1. silicon barium aluminum oxynitride glass (Si0.43Ba0.37Al0.2O1.25N0.187): ML-r²SCAN+rVV10 (remark: a learned potential made the glass) volumetric mass density 3.96 g/cm^3
2. amorphous Ti47Si30Ga23 oxynitride with 20% N: ML-r²SCAN+rVV10 (remark: a learned potential made the glass) volumetric mass density 3.75 g/cm^3
3. amorphous Zn53Al25Si22 oxynitride with 9% N: ML-r²SCAN+rVV10 (remark: a learned potential made the glass) volumetric mass density 4.04 g/cm^3
4. In0.74Sn0.13Mg0.13O1.5 glass: ML-r²SCAN+rVV10 (remark: a learned potential made the glass) volumetric mass density 6.52 g/cm^3
5. silicon boron oxynitride glass (Si0.81B0.19O1.27N0.423): ML-r²SCAN+rVV10 (remark: a learned potential made the glass) volumetric mass density 2.33 g/cm^3
6. Se0.44Sb0.38Ge0.18 glass: ML-r²SCAN+rVV10 (remark: a learned potential made the glass) volumetric mass density 5.25 g/cm^3
7. amorphous Mo55Nb29Ge16: ML-r²SCAN (remark: a learned potential made the glass) volumetric mass density 9.00 g/cm^3
8. lanthanum hafnium aluminum oxynitride glass (La0.46Hf0.28Al0.26O0.656N0.656): ML-r²SCAN+rVV10 (remark: a learned potential made the glass) volumetric mass density 6.60 g/cm^3
9. amorphous Ga96Al4 oxide: ML-r²SCAN+rVV10 (remark: a learned potential made the glass) volumetric mass density 5.17 g/cm^3
10. glassy Al0.82Zn0.09P0.09: ML-r²SCAN (remark: a learned potential made the glass) volumetric mass density 3.58 g/cm^3
11. Sb0.48S0.31In0.11Ge0.1 glass: ML-r²SCAN+rVV10 (remark: a learned potential made the glass) volumetric mass density 5.21 g/cm^3
12. Ni0.57P0.18B0.14Si0.11 glass: ML-r²SCAN (remark: a learned potential made the glass) volumetric mass density 6.66 g/cm^3
13. silicon zirconium barium oxynitride glass (Si0.74Zr0.19Ba0.07O1.577N0.236): ML-r²SCAN+rVV10 (remark: a learned potential made the glass) volumetric mass density 3.18 g/cm^3
14. Si0.67B0.17Mg0.16O1.75 glass: ML-r²SCAN+rVV10 (remark: a learned potential made the glass) volumetric mass density 2.29 g/cm^3
15. glassy Fe0.87P0.09Cr0.04: ML-r²SCAN (remark: a learned potential made the glass) volumetric mass density 7.37 g/cm^3
16. Si0.53La0.35Ta0.12O1.89 glass: ML-r²SCAN+rVV10 (remark: a learned potential made the glass) volumetric mass density 4.65 g/cm^3
17. Se0.39Si0.36Ge0.17Te0.08 glass: ML-r²SCAN+rVV10 (remark: a learned potential made the glass) volumetric mass density 3.83 g/cm^3
18. P0.71Sn0.29 glass: ML-r²SCAN+rVV10 (remark: a learned potential made the glass) volumetric mass density 4.09 g/cm^3
19. amorphous N53P47 oxynitride with 59% N: ML-r²SCAN+rVV10 (remark: a learned potential made the glass) volumetric mass density 3.06 g/cm^3
20. La0.76Ba0.24Ox glass: ML-r²SCAN+rVV10 (remark: a learned potential made the glass) volumetric mass density 5.91 g/cm^3
21. glassy In0.57Ga0.22As0.21: ML-r²SCAN+rVV10 (remark: a learned potential made the glass) volumetric mass density 6.42 g/cm^3
22. amorphous W91B9 oxide: ML-r²SCAN+rVV10 (remark: a learned potential made the glass) volumetric mass density 5.17 g/cm^3
23. zirconium lanthanum oxynitride glass (Zr0.74La0.26O1.314N0.371): ML-r²SCAN+rVV10 (remark: a learned potential made the glass) volumetric mass density 5.71 g/cm^3
24. Hf0.49Zr0.37Si0.14Ox glass: ML-r²SCAN+rVV10 (remark: a learned potential made the glass) volumetric mass density 7.01 g/cm^3
25. amorphous Fe90Te10 oxide: ML-r²SCAN+rVV10 (remark: a learned potential made the glass) volumetric mass density 5.16 g/cm^3
26. Se0.46As0.28Te0.26 glass: ML-r²SCAN+rVV10 (remark: a learned potential made the glass) volumetric mass density 4.82 g/cm^3
27. amorphous W64Zn20Hf10Sb6 oxide: ML-r²SCAN+rVV10 (remark: a learned potential made the glass) volumetric mass density 5.92 g/cm^3
28. Mg0.57B0.3Si0.13O1.28 glass: ML-r²SCAN+rVV10 (remark: a learned potential made the glass) volumetric mass density 2.71 g/cm^3
29. Se-P glass (30 at.% P, balance Se): ML-r²SCAN+rVV10 (remark: a learned potential made the glass) volumetric mass density 3.78 g/cm^3
30. Ga0.41In0.21Si0.19Zn0.19O1.5 glass: ML-r²SCAN+rVV10 (remark: a learned potential made the glass) volumetric mass density 5.02 g/cm^3
31. Te0.57Ba0.24Bi0.13W0.06O1.75 glass: ML-r²SCAN+rVV10 (remark: a learned potential made the glass) volumetric mass density 5.84 g/cm^3
32. amorphous Zr53Hf32Al15 oxynitride with 10% N: ML-r²SCAN+rVV10 (remark: a learned potential made the glass) volumetric mass density 6.63 g/cm^3